{"compound": "Ca2Pt3ZnAu4", "space_group": "P-4m2", "method": "ML-DFT (r2SCAN)", "crystal binding energy relative to isolated atoms [eV atom⁻¹]": 4.15}